formula  symmetry  system  method  remark  result
GaAs (110)/CaTe (100) stack, fit 2  -  -  ML-r2SCAN+rVV10  this method failed a lab check  work of separation 0.29 J/m²
orthorhombic MgCa2O3(100) surface  Cmc21  -  ML-r2SCAN  -  ionization energy 4.32 eV
tetragonal SnF4  I4/mmm  calculated at 300 K  ML-r2SCAN+rVV10  -  isotopically pure lattice thermal conductivity 6.1 W/(m K)
RbBaPO4  Pnma  Ba vacancy  ML-r2SCAN+rVV10 with HSE06 band edges  further charges may be stable  transition level above valence band (+1/0) 0.54 eV
In3Pt on amorphous ZrO2 with 7 O/nm² between them  -  -  ML-r2SCAN  a learned potential made the glass  unrelaxed work of separation 2.93 J/m²
amorphous B0.9P0.1O1.6 on GaN  -  -  ML-r2SCAN with hybrid band edges  a learned potential made the glass; this method failed a lab check  electron barrier 4.77 eV
tetragonal NaAlO2  P41212  sodium self-interstitial (Na_i), at the defect's most favorable μ limit  ML-r2SCAN with HSE06 band edges  further charges may be stable  formation energy with Fermi level in mid gap -0.63 eV
MgMoTeO6 in bilayer form  -  -  ML-r2SCAN+rVV10  this method failed a lab check  work of separation 0.513 J/m²
HfIr3 on GaN(10-10)  -  -  ML-r2SCAN with HSE06 band edges  this method failed a lab check  electron barrier 1.14 eV
rhombohedral Zn5Co2  R-3m  -  ML-r2SCAN, quasi-harmonic to first order  -  mean linear thermal expansion at 300 K by r2SCAN 17.3 10⁻⁶/K
amorphous Ga4Ge28Te68  -  -  ML-HSE06  a learned potential made the glass  predicted gap without tail states 1.24 eV
amorphous SiO2/HfO2 with an oxide layer of Nd, at 3.6×10¹⁴ cations/cm²  -  -  ML-r2SCAN  a learned potential made the glass; this method failed a lab check; the HfO2 is largely crystalline  threshold shift -0.574 V
rhombohedral Ca6MgNi(10-17) surface  R-3m  -  ML-r2SCAN  -  adsorption energy of S by r2SCAN -3.46 eV
HfPd3/InGaP2 (110) interface  -  -  ML-r2SCAN  -  interface energy 1.00 J/m²
triclinic NdGd2InSi2O10  P1  -  ML-PBE0  -  static permittivity 14.3
triclinic Si2Ge2Te3Se3S2  P-1  -  ML-r2SCAN+rVV10  -  hole mass 1.36 m_e
amorphous Hf0.59Si0.37Al0.04O0.929N0.701  -  -  ML-r2SCAN+rVV10  a learned potential made the glass  density 7.27 g/cm³
Si2N2O (100)/Rh2O3 (100) stack  -  -  ML-r2SCAN+rVV10  this method failed a lab check  work of separation 2.61 J/m²
hexagonal Pt2Pb2I3Br3O  P63mc  calculated at 300 K  ML-r2SCAN+rVV10  -  isotopically pure lattice thermal conductivity 0.48 W/(m K)
interface of In0.0625Ga0.9375As with GaAs0.625P0.375 on GaAs(001)  -  -  ML-HSE06 with spin–orbit coupling  this method failed a lab check  hole barrier from the first layer into the second 0.13 eV
orthorhombic SmHfO2N  Pnma  -  ML-r2SCAN  without LO-TO splitting  top optical phonon 786 cm-1
Cs2P3 (111)/GaSb (100) stack  -  -  ML-r2SCAN+rVV10  this method failed a lab check  work of separation 0.42 J/m²
cubic Ag6S2O  Pn-3m  -  ML-r2SCAN  -  electronic permittivity by r2SCAN 7.64
TiPt3 on Ge(110)  -  -  ML-r2SCAN with HSE06 band edges  this method failed a lab check  electron barrier 0.57 eV
amorphous Ti0.52Al0.34Sr0.14O0.742N0.632  -  -  ML-r2SCAN+rVV10  a learned potential made the glass  Young's modulus 133 GPa
tetragonal ZnPt4S5(100) surface  I-4m2  from the bulk band edges  ML-HSE06  -  ionization energy 6.06 eV
SrF2 (110)/ZnSb2O6 (100) stack  -  -  ML-r2SCAN+rVV10  this method failed a lab check  work of separation 0.70 J/m²
CsAuCl3 (100)/CuInO2 (11-20) stack  -  -  ML-r2SCAN+rVV10  this method failed a lab check  work of separation 0.64 J/m²
amorphous (HfO2)0.458(ZrO2)0.425(La2O3)0.117  -  -  ML-r2SCAN+rVV10  a learned potential made the glass  Young's modulus 125 GPa
rhombohedral Fe2Co3(10-14) surface  R-3m  -  ML-r2SCAN  -  adsorption energy of OOH by r2SCAN 2.56 eV
orthorhombic Mo2O5  Pmmn  -  ML-r2SCAN+U+rVV10  without LO-TO splitting  top optical phonon 945 cm-1
tetragonal SeMo2O6(110) surface  P42/mnm  from the bulk band edges  ML-HSE06  -  ionization energy 6.56 eV